{"formula": "BiSiSbO6", "sg": "#149", "xc": "ML-r2SCAN", "r2SCAN band gap without spin-orbit coupling [eV]": 3.38}
{"formula": "SrScGe3", "sg": "#107", "xc": "ML-r2SCAN", "V/N [A^3/atom]": 22.9}
{"formula": "CuZr2N3", "sg": "#62", "xc": "ML-r²SCAN, of the electrons alone, at long wavelengths", "index of refraction": 3.36}
{"formula": "Zr5PdSc3", "sg": "#189", "xc": "ML-r2SCAN", "magnetization M [Bohr magnetons per atom]": 0.002}
{"formula": "YGaO3", "sg": "#221", "xc": "ML-r2SCAN", "minimum lattice thermal conductivity κ_min [W/(m·K)]": 1.68}
{"formula": "La12Y6Co10Sn5S3", "sg": "#44", "xc": "ML-r²SCAN+rVV10", "minimum unscreened plasma energy over polarizations [eV]": 0.83}
{"formula": "SrMgSn2", "sg": "#62", "xc": "ML-r2SCAN", "bulk-to-shear modulus ratio": 1.58}
{"formula": "C5H4LiBrO3S", "sg": "#2", "xc": "ML-r²SCAN+rVV10 shifted to the HSE06 gap", "Abbe's number": 26.6}
{"formula": "CaBe5S6", "sg": "#12", "xc": "ML-r²SCAN shifted to the HSE06 gap", "Abbe's number": 24.7}
{"formula": "NaLuCl4", "sg": "#60", "xc": "ML-r²SCAN+rVV10 and r²SCAN", "average ħω_LO [meV]": 27.5}
{"formula": "PtCr3", "sg": "#44", "xc": "ML-r2SCAN", "spin polarisation P(EF) [%]": 4}
{"formula": "YIn7Mo4O20", "sg": "P-1", "xc": "ML-r²SCAN+U", "V/N [A^3/atom]": 12.4}